# ML estimates (not calculations)

At the ML-r²SCAN level, Zr₂Ni₂GaSn (I4̄2d, tetragonal) shows an electronic polarisability of 22.2 Å³ per formula unit.
At the ML-HSE06 level, TmAuTe₂ (P4̄2₁m, tetragonal) shows an electronic polarisability of 19.9 Å³ per formula unit.
According to ML-HSE06, La3AlO3N2 (Pnma) has an electronic polarisability of 18.0 Å³ per formula unit.
According to ML-HSE06, Mg₃TeSe₂ (P3̄m1, trigonal) has an electronic polarisability of 20.5 Å³ per formula unit.
At the ML-r²SCAN level, Sr₃Al₂Si₃O₁₂ (Ia3̄d, cubic) shows an electronic polarisability of 21.7 Å³ per formula unit.
At the ML-r2SCAN+rVV10 and HSE06 level, C₂₂H₈F₈ (P1̄, triclinic) shows an electronic polarisability of 20.1 Å³ per formula unit.
According to ML-HSE06, ScMoN3 (R3c) has an electronic polarisability of 10.8 Å³ per formula unit.
According to ML-r2SCAN and r2SCAN+rVV10, SnGeTeS₅ (P2₁/c, monoclinic) has an electronic polarisability of 34.0 Å³ per formula unit.
At the ML-r2SCAN+U and HSE06 level, V10Fe4P6Pb3O41 (Pnma) shows an electronic polarisability of 57.0 Å³ per formula unit.
At the ML-HSE06 level, CsAuF4 (C2/c) shows an electronic polarisability of 8.7 Å³ per formula unit.
At the ML-HSE06 level, MgO₂ (P3̄m1, trigonal) shows an electronic polarisability of 2.75 Å³ per formula unit.
According to ML-HSE06, InV2O6 (P-1) has an electronic polarisability of 14.6 Å³ per formula unit.